{"compound": "Ge0.5Si0.5/Ge0.21875Si0.78125 interface, pseudomorphic on Si0.75Ge0.25(001)", "method": "ML-HSE06+SOC", "remark": "this method failed a lab check", "VBO (first layer − the second layer) [eV]": 0.3}
{"compound": "Ga0.5625Al0.4375Sb/InSb0.3125P0.6875 interface, pseudomorphic on In0.375Al0.625Sb(110)", "method": "ML-HSE06+SOC", "remark": "this method failed a lab check", "VBO (first layer − the second layer) [eV]": 0.2}
{"compound": "Al0.125Ga0.875As0.5625P0.4375/In0.3125Al0.1875Ga0.5As on In0.25Ga0.75As(001)", "method": "ML-HSE06+SOC", "remark": "this method failed a lab check", "VBO (first layer − the second layer) [eV]": 0.0}
{"compound": "MgSe/ZnTe0.75Se0.25 interface, pseudomorphic on ZnSe0.25Te0.75(001)", "method": "ML-HSE06+SOC", "remark": "this method failed a lab check", "VBO (first layer − the second layer) [eV]": -1.6}
{"compound": "In0.6875Al0.3125P/Al0.6875Ga0.3125P0.25Sb0.75 on ZnSe0.5Te0.5(001)", "method": "ML-HSE06+SOC", "remark": "this method failed a lab check", "VBO (first layer − the second layer) [eV]": -0.9}
{"compound": "Ga0.6875In0.3125As/Zn0.8125Mg0.1875S0.25Se0.75 interface, pseudomorphic on In0.125Ga0.875As(001)", "method": "ML-HSE06+SOC", "remark": "this method failed a lab check", "VBO (first layer − the second layer) [eV]": 1.2}
{"compound": "GaP0.0625As0.9375/In0.0625Ga0.9375As0.1875P0.8125 interface, pseudomorphic on AlAs0.5P0.5(001)", "method": "ML-HSE06+SOC", "remark": "this method failed a lab check", "VBO (first layer − the second layer) [eV]": 0.4}
{"compound": "In0.75Ga0.25As0.4375P0.5625/AlAs on AlAs(001)", "method": "ML-HSE06+SOC", "remark": "this method failed a lab check", "VBO (first layer − the second layer) [eV]": 0.5}
{"compound": "Cd0.6875Hg0.3125Se/InP interface, pseudomorphic on InP(001)", "method": "ML-HSE06+SOC", "remark": "this method failed a lab check", "VBO (first layer − the second layer) [eV]": 0.0}
{"compound": "In0.3125Ga0.6875As0.75P0.25/GaSb0.1875As0.8125 interface, pseudomorphic on AlSb(110)", "method": "ML-HSE06+SOC", "remark": "this method failed a lab check", "VBO (first layer − the second layer) [eV]": -0.2}
{"compound": "GaAs0.4375Sb0.5625/In0.75Ga0.25P on InP(110)", "method": "ML-HSE06+SOC", "remark": "this method failed a lab check", "VBO (first layer − the second layer) [eV]": 0.8}
{"compound": "CdSe/MgSe interface, pseudomorphic on InP(001)", "method": "ML-HSE06+SOC", "remark": "this method failed a lab check", "VBO (first layer − the second layer) [eV]": 0.9}